Pa$_2$VO$_6$ [No. 58], (111) slab by ML-r²SCAN+rVV10 => surface energy γ 1.3 J m-2